# Predictions of a model fitted to DFT for materials that may not exist (not first-principles results)

Formula & Symmetry & System & Functional & Remark & Ionization potential [eV] \\
\hline
Na3BiSe3 & P213 & (210) surface, from the bulk band edges & ML-r2SCAN+rVV10 & - & 5.06 \\
SnPdPr2O7 & Imma & (1 0 3)-oriented surface, from the bulk band edges & ML-DFT-HSE06 & 4f levels left out & 6.55 \\